Estimates, from a fitted model

Chapter 3 focuses on BiOPd, with an ML-estimated coefficient of thermal conductivity of 11.3 W/(m K).

Chapter 3 focuses on Ce₃Pb₂Rb₃S₈, with an ML-estimated coefficient of thermal conductivity of 0.98 W/(m K).

Chapter 3 focuses on Sc₂NiSe₀.₁S₃.₉ [C2/m], with an ML-estimated coefficient of thermal conductivity of 3.81 W/(m K).

Chapter 3 focuses on AgGaSTe, with an ML-estimated coefficient of thermal conductivity of 0.99 W/(m K).

Chapter 3 focuses on LaAlTe3, with an ML-estimated coefficient of thermal conductivity of 0.51 W/(m K).

Chapter 3 focuses on BaS₃Si, with an ML-estimated coefficient of thermal conductivity of 1.52 W/(m K).

Chapter 3 focuses on CrCuTe₂, with an ML-estimated coefficient of thermal conductivity of 1.32 W/(m K).

Chapter 3 focuses on Y(BO₃)(SO₄)·3H₂O, with an ML-estimated coefficient of thermal conductivity of 1.25 W/(m K).

Chapter 3 focuses on Ho₁.₉₉Ni₀.₀₁O₃, with an ML-estimated coefficient of thermal conductivity of 12.2 W/(m K).

Chapter 3 focuses on O₀.₆₇Ti₀.₃₃NiSb, with an ML-estimated coefficient of thermal conductivity of 11.1 W/(m K).

Chapter 3 focuses on Mg7KP4Sb, with an ML-estimated coefficient of thermal conductivity of 1.14 W/(m K).

Chapter 3 focuses on BaGa2Ge0.85Si0.15S6, with an ML-estimated coefficient of thermal conductivity of 0.495 W/(m K).